Formula  Symmetry  Method  Stiffness coefficient c66 [GPa]
Cs6ZrSi2W3S18  Pnma  ML-r²SCAN+rVV10  8.1
BiCoCr2O8  Cm  ML-r2SCAN  34.7
Cs2P3  Fmmm  ML-r²SCAN+rVV10  8.2
Ru3PtAl4  Pmmm  ML-r2SCAN  133.8
CaSe2  I4/mcm  ML-r2SCAN  49.2
Sr4Pt3Al  Pmm2  ML-r2SCAN  24.5
Dy3Al2  P42/mnm  ML-r2SCAN  43.9
P5Ga  P-4m2  ML-r2SCAN  44.7